Machine-learning estimates, not calculations

We ran estimated HSE06 on Sn on the Si site paired with antisite Si on the N sublattice (Sn_Si–Si_N) in β-Si₃N₄ (remark: shallow levels aren't counted) and found that its transition level ε(−1/−3) measured from the VBM is 4.99 eV.
We ran ML-predicted HSE06 on an interstitial Cu atom paired with Si on the O site (Cuᵢ–Si_O) in ferroelectric orthorhombic HfO₂ (remark: shallow levels aren't counted) and found that its transition level ε(+5/+3) measured from the VBM is 2.61 eV.
We ran ML-HSE06 on Zn on the C site paired with B on the Si site (Zn_C–B_Si) in zinc-blende SiC (remark: shallow levels aren't counted) and found that its transition level ε(+1/0) measured from the VBM is 0.83 eV.
When an O vacancy paired with Mo on the Sr site (V_O–Mo_Sr) in antiferrodistortive TiSrO₃ is calculated with ML-HSE06 (remark: shallow levels aren't counted), the transition level ε(+5/+4) measured from the VBM is 1.54 eV.